Estimated by a model fitted to DFT

monoclinic HfO2, one Mn atom in place of a host Hf atom and one Ta atom in place of a host Hf atom side by side / surrogate HSE06 (remark: shallow levels aren't counted) / thermodynamic +1/0 level above the valence band 1.63 eV
wurtzite GaN, nearest-neighbour configuration of the Re_Ga substitutional defect and W at a site normally held by Ga / surrogate HSE06 (remark: shallow levels aren't counted) / +2/+1 thermodynamic level (from VBM) 1.99 eV